According to ML-r2SCAN+rVV10 with HSE06 band edges, a W(110) coating on MoO3(100) (molybdite structure) has an n-SBH of 0.3 eV. At the ML-r2SCAN+rVV10 with HSE06 band edges level, a Pt(001) coating on BN(0001) (layered boron nitride structure) shows an n-SBH of 4.1 eV. At the ML-r2SCAN+rVV10 with HSE06 band edges level, a CuZn(110) coating on NaF(001) (rock salt structure) shows an n-SBH of 4.1 eV. According to ML-r2SCAN+rVV10 with HSE06 band edges, an Ir(111) coating on BiOCl(001) (matlockite structure) has an n-SBH of 0.4 eV. According to ML-r2SCAN+rVV10 with HSE06 band edges, a NiAl(110) coating on LiCl(110) (rock salt structure) has an n-SBH of 4.1 eV. At the ML-r2SCAN+rVV10 with HSE06 band edges level, a Pt3Sn(111) coating on HfGeO4(001) (scheelite structure) shows an n-SBH of 2.1 eV. According to ML-r2SCAN+rVV10 with HSE06 band edges, a Ni(001) coating on SrF2(111) (fluorite structure) has an n-SBH of 3.3 eV. According to ML-r2SCAN+rVV10 with HSE06 band edges, Na(110) on C(001) (diamond structure) has an n-SBH of 4.0 eV. According to ML-r2SCAN+rVV10 with HSE06 band edges, a Pb(001) coating on LiTaO3(11−20) (lithium niobate structure) has an n-SBH of 0.9 eV. According to ML-r2SCAN+rVV10 with HSE06 band edges, Cu3Au(111) on Sc2Si2O7(111) (thortveitite structure) has an n-SBH of 2.3 eV. At the ML-r2SCAN+rVV10 with HSE06 band edges level, a CuAu(101) coating on BaF2(110) (fluorite structure) shows an n-SBH of 4.2 eV. At the ML-r2SCAN+rVV10 with HSE06 band edges level, Cu3Au(111) on WO3(−101) (monoclinic tungsten trioxide structure) shows an n-SBH of 0.0 eV. At the ML-r2SCAN+rVV10 with HSE06 band edges level, Sc(0001) on Y2SiO5(001) (X2 oxyorthosilicate structure) shows an n-SBH of 1.8 eV. According to ML-r2SCAN+rVV10 with HSE06 band edges, a CuPd(110) coating on Nb2O5(100) (B-type pentoxide structure) has an n-SBH of 0.5 eV. According to ML-r2SCAN+rVV10 with HSE06 band edges, a V(110) coating on KBr(110) (rock salt structure) has an n-SBH of 1.1 eV. At the ML-r2SCAN+rVV10 with HSE06 band edges level, CoAl(110) on ZrO2(101) (tetragonal zirconia structure) shows an n-SBH of 1.7 eV. At the ML-r2SCAN+rVV10 with HSE06 band edges level, a Nb(110) coating on ThO2(111) (fluorite structure) shows an n-SBH of 1.7 eV. At the ML-r2SCAN+rVV10 with HSE06 band edges level, an Ir(111) coating on NaTaO3(010) (orthorhombic perovskite structure) shows an n-SBH of 1.0 eV. According to ML-r2SCAN+rVV10 with HSE06 band edges, Sb(0001) on Hf-ended SrHfO3(010) (orthorhombic perovskite structure) has an n-SBH of 3.4 eV. According to ML-r2SCAN+rVV10 with HSE06 band edges, a Pd(111) coating on C(001) (diamond structure) has an n-SBH of 4.4 eV. At the ML-r2SCAN+rVV10 with HSE06 band edges level, a Rh(111) coating on PbWO4(101) (scheelite structure) shows an n-SBH of 2.2 eV. At the ML-r2SCAN+rVV10 with HSE06 band edges level, a Rh(001) coating on Ga2O3(11−20) (corundum structure) shows an n-SBH of 1.2 eV. According to ML-r2SCAN+rVV10 with HSE06 band edges, a Tl(0001) coating on LiCl(110) (rock salt structure) has an n-SBH of 3.5 eV. At the ML-r2SCAN+rVV10 with HSE06 band edges level, a CuPd(110) coating on BN(0001) (layered boron nitride structure) shows an n-SBH of 3.3 eV. At the ML-r2SCAN+rVV10 with HSE06 band edges level, a Cu(111) coating on LaInO3(100) (orthorhombic perovskite structure) shows an n-SBH of 1.6 eV. At the ML-r2SCAN+rVV10 with HSE06 band edges level, a Ni(111) coating on Al2SiO5(101) (andalusite structure) shows an n-SBH of 3.0 eV. At the ML-r2SCAN+rVV10 with HSE06 band edges level, a Co(0001) coating on TiO2(110) (brookite structure) shows an n-SBH of 0.4 eV. At the ML-r2SCAN+rVV10 with HSE06 band edges level, an AgMg(110) coating on MgF2(110) (rutile structure) shows an n-SBH of 2.1 eV. At the ML-r2SCAN+rVV10 with HSE06 band edges level, Pb(111) on LiF(001) (rock salt structure) shows an n-SBH of 6.0 eV. According to ML-r2SCAN+rVV10 with HSE06 band edges, a Sr(111) coating on LaGaO3(120) (orthorhombic perovskite structure) has an n-SBH of 1.5 eV. At the ML-r2SCAN+rVV10 with HSE06 band edges level, Tl(0001) on LiAlO2(100) (γ-LiAlO2 structure) shows an n-SBH of 2.0 eV. At the ML-r2SCAN+rVV10 with HSE06 band edges level, Pd(111) on SrHfO3(001) (orthorhombic perovskite structure) shows an n-SBH of 2.7 eV.